AgPtScO4 (Imma)
functional: ML-r²SCAN
spin-orbit-corrected formation energy per atom: -1.6 eV/atom